{"compound": "orthorhombic H2SiCO", "space_group": "No. 24", "system": "oxygen vacancy (V_O)", "method": "ML-r2SCAN with HSE06 band edges", "remark": "further charges may be stable", "transition level ε(0/1+) measured from the VBM [eV]": 1.87}
{"compound": "tetragonal ordered LuAs0.5P0.5", "space_group": "No. 115", "system": "copper dopant on a lutetium site (Cu_Lu)", "method": "ML-HSE", "remark": "further charges may be stable", "transition level ε(0/1+) measured from the VBM [eV]": 0.01}
{"compound": "monoclinic Ba2Ho2O5", "space_group": "No. 14", "system": "holmium vacancy (V_Ho)", "method": "ML-HSE", "remark": "further charges may be stable; 4f levels left out", "transition level ε(0/1+) measured from the VBM [eV]": 0.75}
{"compound": "cubic ordered Mg0.25Hg0.75Se", "space_group": "No. 215", "system": "hydrogen in an interstitial position (H_i)", "method": "ML-r2SCAN+rVV10 with HSE06 band edges", "remark": "further charges may be stable", "transition level ε(0/1+) measured from the VBM [eV]": 0.76}
{"compound": "cubic PbSe", "space_group": "No. 225", "system": "fluorine dopant on a selenium site (F_Se)", "method": "ML-HSE", "remark": "further charges may be stable", "transition level ε(0/1+) measured from the VBM [eV]": 0.70}
{"compound": "orthorhombic SrB4S7", "space_group": "No. 31", "system": "sulfur self-interstitial (S_i)", "method": "ML-HSE", "remark": "further charges may be stable", "transition level ε(0/1+) measured from the VBM [eV]": 0.97}
{"compound": "Al8PAs7", "space_group": "F-43m", "system": "As vacancy", "method": "ML-r2SCAN with HSE06 band edges", "remark": "further charges may be stable", "transition level ε(0/1+) measured from the VBM [eV]": 1.39}
{"compound": "Be4AlPoGe5As7", "space_group": "P1", "system": "C on As's site", "method": "ML-r2SCAN+rVV10 with HSE06 band edges", "remark": "further charges may be stable", "transition level ε(0/1+) measured from the VBM [eV]": 0.01}
{"compound": "hexagonal Sc2O2S", "space_group": "No. 194", "system": "sulfur vacancy (V_S)", "method": "ML-r2SCAN with HSE06 band edges", "remark": "further charges may be stable", "transition level ε(0/1+) measured from the VBM [eV]": 2.34}
{"compound": "tetragonal BaLa2HgS5", "space_group": "No. 140", "system": "zirconium dopant on a lanthanum site (Zr_La)", "method": "ML-HSE", "remark": "further charges may be stable", "transition level ε(0/1+) measured from the VBM [eV]": 1.82}
{"compound": "orthorhombic As2O5", "space_group": "No. 19", "system": "arsenic self-interstitial (As_i)", "method": "ML-HSE", "remark": "further charges may be stable", "transition level ε(0/1+) measured from the VBM [eV]": 3.85}
{"compound": "FeSc2S4", "space_group": "Fd-3m", "system": "Sc on S's site", "method": "ML-HSE", "remark": "further charges may be stable", "transition level ε(0/1+) measured from the VBM [eV]": 1.44}
{"compound": "monoclinic BaGa2Ge2O8", "space_group": "No. 14", "system": "antimony dopant on a germanium site (Sb_Ge)", "method": "ML-r2SCAN with HSE06 band edges", "remark": "further charges may be stable", "transition level ε(0/1+) measured from the VBM [eV]": 3.61}
{"compound": "tetragonal ordered CdTe0.25Se0.25S0.5", "space_group": "No. 121", "system": "aluminum dopant on a cadmium site (Al_Cd)", "method": "ML-r2SCAN+rVV10 with HSE06 band edges", "remark": "further charges may be stable", "transition level ε(0/1+) measured from the VBM [eV]": 1.58}
{"compound": "Mg5(BO3)3F", "space_group": "Pnma", "system": "N on O's site", "method": "ML-r2SCAN with HSE06 band edges", "remark": "further charges may be stable", "transition level ε(0/1+) measured from the VBM [eV]": 0.13}
{"compound": "cubic AsGa3N4", "space_group": "No. 215", "system": "silicon dopant on a gallium site (Si_Ga)", "method": "ML-DD-RSH-CAM", "remark": "further charges may be stable", "transition level ε(0/1+) measured from the VBM [eV]": 2.78}
{"compound": "hexagonal MgTe", "space_group": "No. 186", "system": "dysprosium dopant on a magnesium site (Dy_Mg)", "method": "ML-HSE", "remark": "further charges may be stable; 4f levels left out", "transition level ε(0/1+) measured from the VBM [eV]": 2.84}
{"compound": "MnO2", "space_group": "C2/m", "system": "interstitial O", "method": "ML-DD-RSH-CAM", "remark": "further charges may be stable", "transition level ε(0/1+) measured from the VBM [eV]": 1.65}
{"compound": "triclinic C24H22O4", "space_group": "No. 2", "system": "nitrogen dopant on a carbon site (N_C)", "method": "ML-HSE", "remark": "further charges may be stable", "transition level ε(0/1+) measured from the VBM [eV]": 0.91}
{"compound": "Na4HgGe2Se7", "space_group": "Cc", "system": "Hg on Ge's site", "method": "ML-HSE", "remark": "further charges may be stable", "transition level ε(0/1+) measured from the VBM [eV]": 0.51}
{"compound": "AgGaP2Se6", "space_group": "P-31c", "system": "As on Se's site", "method": "ML-HSE", "remark": "further charges may be stable", "transition level ε(0/1+) measured from the VBM [eV]": 0.19}
{"compound": "tetragonal ordered AlAs0.5P0.5", "space_group": "No. 115", "system": "sulfur dopant on a phosphorus site (S_P)", "method": "ML-DD-RSH-CAM", "remark": "further charges may be stable", "transition level ε(0/1+) measured from the VBM [eV]": 2.01}
{"compound": "rhombohedral Na3Cu3P2", "space_group": "No. 166", "system": "phosphorus antisite on the sodium site (P_Na)", "method": "ML-r2SCAN+rVV10 with HSE06 band edges", "remark": "further charges may be stable", "transition level ε(0/1+) measured from the VBM [eV]": 0.36}
{"compound": "orthorhombic Li3Be3As2P", "space_group": "No. 67", "system": "phosphorus vacancy (V_P)", "method": "ML-r2SCAN+rVV10 with HSE06 band edges", "remark": "further charges may be stable", "transition level ε(0/1+) measured from the VBM [eV]": 1.48}
{"compound": "monoclinic C15H20N2O", "space_group": "No. 9", "system": "oxygen self-interstitial (O_i)", "method": "ML-HSE", "remark": "further charges may be stable", "transition level ε(0/1+) measured from the VBM [eV]": 0.42}
{"compound": "B", "space_group": "Fd-3m", "system": "Si on B's site", "method": "ML-r2SCAN with HSE06 band edges", "remark": "further charges may be stable", "transition level ε(0/1+) measured from the VBM [eV]": 2.06}
{"compound": "orthorhombic Ba2InGaO5", "space_group": "No. 74", "system": "astatine dopant on an oxygen site (At_O)", "method": "ML-HSE", "remark": "further charges may be stable", "transition level ε(0/1+) measured from the VBM [eV]": 2.69}
{"compound": "triclinic SbB3S6", "space_group": "No. 2", "system": "selenium dopant on an antimony site (Se_Sb)", "method": "ML-HSE", "remark": "further charges may be stable", "transition level ε(0/1+) measured from the VBM [eV]": 1.04}
{"compound": "monoclinic Nb3N5", "space_group": "No. 15", "system": "nitrogen self-interstitial (N_i)", "method": "ML-HSE", "remark": "further charges may be stable", "transition level ε(0/1+) measured from the VBM [eV]": 1.37}
{"compound": "triclinic In2GaAlSiTe4", "space_group": "No. 1", "system": "tellurium antisite on the gallium site (Te_Ga)", "method": "ML-r2SCAN with HSE06 band edges", "remark": "further charges may be stable", "transition level ε(0/1+) measured from the VBM [eV]": 0.48}
{"compound": "monoclinic CaCd2TeO6", "space_group": "No. 14", "system": "thulium dopant on a calcium site (Tm_Ca)", "method": "ML-HSE", "remark": "further charges may be stable; 4f levels left out", "transition level ε(0/1+) measured from the VBM [eV]": 3.45}
{"compound": "Cu2CdSnTe3S", "space_group": "Cm", "system": "Mg on Cu's site", "method": "ML-r2SCAN+rVV10 with HSE06 band edges", "remark": "further charges may be stable", "transition level ε(0/1+) measured from the VBM [eV]": 0.66}